Estimates for ideal, clean interfaces

* LuRh$_2$ (111)/NbSe$_2$ (0001) junction: surrogate r2SCAN+rVV10 ideal work of separation (W$_{sep}$) 2.41 J/m2
* Immm RbO(001) on F-43m LiAlSi(110): surrogate r2SCAN+rVV10 ideal work of separation (W$_{sep}$) 0.29 J/m2